{"formula": "Fr2RbGdF6", "sg": "Fm-3m", "xc": "ML-HSE", "predicted direct band gap [eV]": 7.8}
{"formula": "La7GeSi2N2", "sg": "I4/mmm, tetragonal", "xc": "ML-r2SCAN+rVV10", "33 component of the elastic stiffness tensor in Voigt notation [GPa]": 123}
{"formula": "La3ErB8Os4", "sg": "C2/m", "xc": "ML-r²SCAN", "rms band velocity at the Fermi level [×10⁵ m/s]": 2.6}
{"formula": "Ag2HgSiGe3S", "sg": "Cm", "case": "at 300 K", "xc": "ML-r²SCAN", "heat-capacity-weighted anharmonic phonon linewidth as a percentage of frequency": 5.6}